Machine-learning estimates, not calculations

Task: estimate the ML-predicted r²SCAN+rVV10 result for an orthorhombic OsP2 (001)/rhombohedral Ba3As2O8 (0001) stack.
Answer: work of separation per unit area 0.81 J/m²

Q: What does ML-predicted r²SCAN+rVV10 give for Pm-3m LaSn3(110) on Fm-3m K2PtCl6(110) (remark: this method failed a lab check: work of separation)?
A: The work of separation per unit area is 1.33 J/m².

Task: estimate the ML-predicted r²SCAN+rVV10 result for an antifluorite Ir2P (100)/tetragonal Ba2CaWO6 (110) stack (remark: this method failed a lab check: work of separation).
Answer: work of separation per unit area 2.01 J/m²

Q: What does ML-predicted r²SCAN+rVV10 give for Fm-3m Cu(100) on Pbca PdSe2(001) (remark: this method failed a lab check: work of separation)?
A: The work of separation per unit area is 1.5 J/m².

Task: estimate the ML-predicted r²SCAN+rVV10 result for Zn(0001) on LaOBr(001) (matlockite structure) (remark: this method failed a lab check: a work of adhesion's change between two substrates).
Answer: interface separation energy 0.27 J/m²

Q: What does ML-predicted r²SCAN+rVV10 give for a hexagonal TaSi2 (0001)/face-centered cubic Rh (111) stack?
A: The work of separation per unit area is 5.69 J/m².

Task: estimate the ML-predicted r²SCAN+rVV10 result for Pn-3m Cu2O(111) on P-3m1 CaO2H2(0001).
Answer: work of separation per unit area 0.4 J/m²

Task: estimate the ML-predicted r²SCAN+rVV10 result for a tetragonal CoPt (101)/cubic MgPd (110) stack.
Answer: work of separation per unit area 3.29 J/m²

Task: estimate the ML-predicted r²SCAN+rVV10 result for a cubic Nb3Sn (110)/tetragonal Zr5Te4 (100) stack.
Answer: work of separation per unit area 1.95 J/m²

Q: What does ML-predicted r²SCAN+rVV10 give for a face-centered cubic Pt (111)/cubic Laves phase YRh2 (111) stack?
A: The work of separation per unit area is 4.61 J/m².

Q: What does ML-predicted r²SCAN+rVV10 give for a Cu3Au-type VIr3 (100)/A15 Nb3Au (100) stack?
A: The work of separation per unit area is 5.73 J/m².

Q: What does ML-predicted r²SCAN+rVV10 give for a hexagonal Tc (0001)/tetragonal Hf3Te2 (001) stack?
A: The work of separation per unit area is 1.41 J/m².

Q: What does ML-predicted r²SCAN+rVV10 give for I41md TaP(101) on Pmmn Ag3Sn(100)?
A: The work of separation per unit area is 2.07 J/m².

Task: estimate the ML-predicted r²SCAN+rVV10 result for a monoclinic HfO2 (11-1)/monoclinic TiS3 (001) stack.
Answer: work of separation per unit area 0.33 J/m²

Task: estimate the ML-predicted r²SCAN+rVV10 result for R-3m Al4C3(0001) on C2/m Al2O3(100).
Answer: work of separation per unit area 0.78 J/m²

Task: estimate the ML-predicted r²SCAN+rVV10 result for a NaCl-type ThP (100)/tetragonal Zr2Ni (211) stack.
Answer: work of separation per unit area 2.46 J/m²

Task: estimate the ML-predicted r²SCAN+rVV10 result for a hexagonal Ti (10-10)/NaCl-type HgPo (110) stack.
Answer: work of separation per unit area 2.9 J/m²

Task: estimate the ML-predicted r²SCAN+rVV10 result for a tetragonal FePt (100)/orthorhombic BaZnOS (001) stack (remark: this method failed a lab check: work of separation).
Answer: work of separation per unit area 1.18 J/m²

Task: estimate the ML-predicted r²SCAN+rVV10 result for a TaN (10-10) [P-62m]/cubic ScB12 (111) stack.
Answer: work of separation per unit area 5.36 J/m²

Task: estimate the ML-predicted r²SCAN+rVV10 result for a cubic ErAuSn (110)/cubic BaO (100) stack.
Answer: work of separation per unit area 1.06 J/m²

Task: estimate the ML-predicted r²SCAN+rVV10 result for a C15 PrPt2 (110)/tetragonal PbTiO3 (100) stack (remark: this method failed a lab check: work of separation).
Answer: work of separation per unit area 2.01 J/m²

Q: What does ML-predicted r²SCAN+rVV10 give for a δ-TaNi3 (010)/half-Heusler TmNiSb (100) stack (remark: this method failed a lab check: work of separation)?
A: The work of separation per unit area is 3.75 J/m².

Q: What does ML-predicted r²SCAN+rVV10 give for Pb (001)/NbO (110) (remark: this method has passed no lab check, and failed one on pairs that react)?
A: The interface separation energy is 1.79 J/m².

Task: estimate the ML-predicted r²SCAN+rVV10 result for P4/mmm TiAlN2(001) [rock salt (100)] on P-3m1 La2O2S(0001) (remark: this method failed a lab check: work of separation).
Answer: work of separation per unit area 1.46 J/m²

Q: What does ML-predicted r²SCAN+rVV10 give for a rock-salt ThGe (100)/tetragonal TaTe4 (100) stack?
A: The work of separation per unit area is 0.96 J/m².

Q: What does ML-predicted r²SCAN+rVV10 give for 4H SiC(11-20) on Pmc21 AlInN2(010) [wurtzite (10-10)]?
A: The work of separation per unit area is 2.68 J/m².

Task: estimate the ML-predicted r²SCAN+rVV10 result for a tetragonal CsAgO (110)/cubic TlBr (110) stack.
Answer: work of separation per unit area 0.47 J/m²

Q: What does ML-predicted r²SCAN+rVV10 give for a CuAu-I-type MnPt (001)/fluorite-type PtIn2 (111) stack?
A: The work of separation per unit area is 2.52 J/m².

Task: estimate the ML-predicted r²SCAN+rVV10 result for a trigonal MgCl2 (0001)/trigonal SrMg2Bi2 (0001) stack.
Answer: work of separation per unit area 0.18 J/m²

Q: What does ML-predicted r²SCAN+rVV10 give for a face-centered cubic Au (100)/simple cubic Po (100) stack?
A: The work of separation per unit area is 1.28 J/m².

Task: estimate the ML-predicted r²SCAN+rVV10 result for a cubic Co2MnSi (111)/rhombohedral Pt3Te4 (0001) stack.
Answer: work of separation per unit area 2.53 J/m²

Task: estimate the ML-predicted r²SCAN+rVV10 result for Ti (0001)/Si-terminated Mo3Si (110) (remark: this method has passed no lab check, and failed one on pairs that react).
Answer: interface separation energy 4.66 J/m²